Surrogate-model predictions for possibly hypothetical materials (not simulated directly):

Calculations on Ge1 Pt6 Sb1 in No. 123 with ML-r2SCAN yield a plasmonic quality −ε1/ε2 at 633 nm of 0.0.
With ML-r2SCAN, we obtain for Ca5 Ge1 Ir2 in No. 140 a plasmonic quality −ε1/ε2 at 633 nm of 0.0.
With ML-r2SCAN, we obtain for Co5 La2 Rh1 Zr1 in No. 156 a plasmonic quality −ε1/ε2 at 633 nm of 0.1.
Calculations on Mo6 Pt1 Sb2 in No. 189 with ML-r2SCAN yield a plasmonic quality −ε1/ε2 at 633 nm of 0.0.